Compound  Space group  Theory  Electron effective mass [electron masses]
Ti4MoWO12  Pc  ML-r²SCAN+U  2.73